Estimates for ideal, clean interfaces

According to surrogate r2SCAN+rVV10, Na2PtO2(011) grown on YFeO3(100) has a work of separation of 1.32 J/m².

According to surrogate r2SCAN+rVV10, Cmcm InI(111) on Cmcm TlI(111) has a work of separation of 0.37 J/m².

At the surrogate r2SCAN+rVV10 level, Ba2CaWO6(110) grown on MgO(100) shows a work of separation of 1.75 J/m².

At the surrogate r2SCAN+rVV10 level, a Zn(0001) coating on molybdenum disilicide-type WSi2(110) (remark: this method has passed no lab check, and failed one on pairs that react) shows a work of separation of 2 J/m².